Estimates from a network trained on simulations for real and hypothetical materials (not simulated directly).

compound, theory, remark, work per unit area to separate the interface without relaxation [J m⁻²]
Ir3Mn on top of a-ZrO2, ML-r2SCAN meta-GGA, a learned potential made the glass, 2.1
Al3Mo on amorphous SiO2, ML-r2SCAN meta-GGA, a learned potential made the glass, 0.6
"crystalline AlTc on top of a-Al2O3, with 7 O/nm² at the interface", ML-r2SCAN meta-GGA, a learned potential made the glass, 2.5
crystalline Zr3Tl on top of a-HfO2, ML-r2SCAN meta-GGA, a learned potential made the glass, 3.4